Compound; Space group; Case; Theory; Ionization potential [eV]
Y2(CN2)3; R-3c; (01-12) surface; ML-r2SCAN meta-GGA; 6.29
rhombohedral Ca2Tl2Te3; R-3m, #166; (01-12) surface plane; ML-r2SCAN+rVV10; 4.42
Cd5SnAs2S4; P-4m2; (116) surface; ML-r2SCAN meta-GGA; 5.59
monoclinic AlMnTeO6; C2/c, #15; (10-1) surface plane; ML-r2SCAN+U; 7.04
trigonal OsRuP8; P-31c, #163; (10-10) surface plane; ML-r2SCAN+rVV10; 5.18
CsPaSb2; P-3m1; (10-14) surface; ML-r2SCAN+rVV10; 3.61
trigonal BaCs2O2; P-3m1, #164; (0001) surface plane; ML-r2SCAN+rVV10; 1.42
triclinic Sc2Te2S2O13; P-1, #2; (011) surface plane; ML-r2SCAN meta-GGA; 7.57
Na3La2PuTe6; C2/m; (001) surface; ML-r2SCAN+rVV10; 3.63
CuHgO2; P21/c; (11-1) surface; ML-r2SCAN meta-GGA; 5.67
Ga2O3; P21/c; (10-2) surface; ML-r2SCAN+U; 7.70
tetragonal Bi2LaO4Br; P4/mmm, #123; (113) surface plane; ML-r2SCAN meta-GGA; 5.70
triclinic Co3MnLa3Na3Se10; P1, #1; (010) surface plane; ML-r2SCAN meta-GGA; 4.56
C4H8N10O2; P-1; (112) surface; ML-r2SCAN+rVV10; 6.47
monoclinic Tc3Rb2Se6; C2/c, #15; (110) surface plane; ML-r2SCAN+rVV10; 3.74
BaCN2; R-3m; (10-10) surface; ML-r2SCAN meta-GGA; 3.99
orthorhombic LaRbO2; Pmmm, #47; (111) surface plane; ML-r2SCAN+rVV10; 3.31
tetragonal CsFeOCN2; P4/nmm, #129; (001) surface plane; ML-r2SCAN+rVV10; 2.23
orthorhombic C7H8ClNOZn; P212121, #19; (011) surface plane; ML-r2SCAN+rVV10; 6.14
K3GaSe3; P-1; (010) surface; ML-r2SCAN meta-GGA; 4.00
monoclinic GaMn2SbO6; P21, #4; (10-2) surface plane; ML-r2SCAN+U; 5.44
Mg3V2O8; R-3m; (01-15) surface; ML-r2SCAN meta-GGA; 7.52
tetragonal GaCsH4; P42/nmc, #137; (110) surface plane; ML-r2SCAN meta-GGA; 6.24
triclinic P6O11; P-1, #2; (103) surface plane; ML-r2SCAN+U+rVV10; 7.10
tetragonal GaBe2CuS4; I-42m, #121; (102) surface plane; ML-r2SCAN meta-GGA; 5.62
tetragonal ordered InAs0.75P0.25; I-42m, #121; (001) surface plane; ML-r2SCAN meta-GGA; 5.01
tetragonal SrNaP; P4/nmm, #129; (110) surface plane; ML-r2SCAN meta-GGA; 2.80
monoclinic CdVLiCs2O5; P21/m, #11; (102) surface plane; ML-r2SCAN+rVV10; 4.18
monoclinic LiBC2O6; C2, #5; (001) surface plane; ML-r2SCAN meta-GGA; 7.53
triclinic MgCo3O3(OH)5·5H2O; P-1, #2; (001) surface plane; ML-r2SCAN+rVV10; 4.90
monoclinic NbCa2Rb3O6; C2/m, #12; (10-1) surface plane; ML-r2SCAN meta-GGA; 3.50
K2CoSe2; Ibam; (011) surface; ML-r2SCAN+rVV10; 3.44